About these data: all values are estimated by a machine-learned model of the named method and are neither calculated nor measured. Some random noise has been added.

Note that the ML-HSE06 E$_{b}$ (energy released on pairing) for neutral defects for interstitial O next to interstitial O in wurtzite GaN (P63mc) is about 1.1 eV.
With ML-r²SCAN, the segregation energy (best interface site versus semiconductor bulk, negative values favour pile-up) for an extra chromium atom between lattice sites at the boundary between silicon(110) and a film of Pt7Cu (relaxed from COD 9017665) (remark: an idealized interface) is -1.5 eV.
The short answer is that the ML-r²SCAN segregation energy (minimum dopant energy over interface sites minus its energy within the semiconductor) for a substitutional bismuth atom at the buried interface of niobium-germanium-covered silicon(100) (remark: an idealized interface) is -1.4 eV.
With ML-r²SCAN, the relaxed separation work (lower of the values for leaving the impurity on the film or on the substrate) for an overlayer of titanium aluminide (101) on dititanium nitride (101) (anti-rutile structure) with fluorine at an areal density of 6.2 nm^-2 at the buried interface (remark: not checked against measurements) is 1.0 J m⁻².
In ML-r²SCAN+rVV10, the relaxed interfacial work of separation associated with the interface between palladium(111) and silica(101) (α-cristobalite structure) containing 0.75 ML of oxygen (remark: this method failed a lab check: a work of adhesion's change between two substrates) is 0.4 J m⁻².
In the case of Ti_Ge–Ru_Ge in diamond-cubic Ge, the E_bind (positive means attraction) for neutral pair from neutral constituents from ML-HSE06 is about 0.8 eV.
In the ML-r²SCAN description of a single molybdenum interstitial at an interface site in the Pt3Si (cementite type)/SiGe(100) stack (remark: an idealized interface), the segregation energy (dopant energy at the best interface site minus that inside the semiconductor) is about -1.9 eV.
As for a film of Cu3Au(111) on Al-terminated Ti2AlN(0001) (211 MAX structure) with an amount of nitrogen equivalent to 0.62 ML at the interface (remark: this method has passed no lab check, and failed one on pairs that react), the work of separation after relaxation with ML-r²SCAN+rVV10 comes out at about 1.44 J m⁻².
ML-r²SCAN | antimony on a host lattice site at the junction of Sc0.9Hf0.1O1.55 and silicon(100) (remark: an idealized interface; a learned potential made the glass) | segregation energy (minimum dopant energy over interface sites minus its energy within the semiconductor) | about -0.2 eV
For the complex binding energy (> 0 is attractive) for neutral defects for a pair made of a Cr atom occupying a Si lattice site and vanadium in an interstitial position in zinc-blende SiGe (long-range-ordered alloy), the ML-HSE06 value is about 2.8 eV.
The ML-r²SCAN+rVV10 result for the relaxed interfacial work of separation of the cobalt aluminide (110)/titanium disilicide (111) (C54 structure) junction incorporating 7.8 sulfur atoms per square nanometre (remark: this method has passed no lab check, and failed one on pairs that react) is 1.30 J m⁻².
What does ML-r²SCAN give for the segregation energy (negative when the best interface site is more stable than a site inside the semiconductor) of an interface between hafnium digermanide and germanium(100) containing the Sc_i defect (remark: an idealized interface)? -2.21 eV.
